- C7H2NBr2Cl [P21/m], (1 0 -3) face: ML-r2SCAN+rVV10 VBM depth below vacuum 5.96 eV